BeSiB2S6 (C2) by ML-r2SCAN+rVV10 => shear modulus 48 GPa
ScCoO3 (12-32) surface (R-3), from the bulk band edges by ML-r2SCAN+U => ionization energy 6.3 eV